Rough figures, taken from calculations and perturbed at random.

The approximate HSE06 value of the change in band lineup (In$_{0.5}$Al$_{0.5}$As minus In$_{0.5}$Ga$_{0.5}$As) for substitutional Bi on the As site at the In$_{0.5}$Al$_{0.5}$As/In$_{0.5}$Ga$_{0.5}$As(001) interface (2D concentration of 1.44×10¹⁴ atoms per cm²) is about 0.00 eV.
At the approximate r2SCAN+rVV10 with HSE06 band edges level, the conduction-band offset (PtTeS minus TeO$_{2}$) for monolayer PtTeS stacked on monolayer TeO$_{2}$ is about -1.91 eV.
Here the (2-/-) level's depth below the conduction band minimum for Hf on Al's site next to a vacancy of Al in alpha-Al2O3 (R-3c) is given by approximate HSE06 as about 6.58 eV.
What does approximate r²SCAN give for the change in band lineup (In$_{0.5}$Ga$_{0.5}$P minus GaAs) of Sb_As or Sb_P at the In$_{0.5}$Ga$_{0.5}$P/GaAs(001) interface (2D concentration of 1.56×10¹⁴ atoms per cm²)? about 0.01 eV.
For Cr$_{3}$Zr in contact with amorphous SiO$_{2}$ (remark: a learned potential made the glass), the approximate r²SCAN unrelaxed work of separation is about 2.04 J/m^2.
According to approximate r2SCAN+rVV10 with HSE06 band edges, the valence-band offset (LiNbO$_{3}$ minus Zn$_{2}$V$_{2}$O$_{7}$) for R3c LiNbO3(11-20) on C2/m Zn2V2O7(111) equals -0.23 eV.
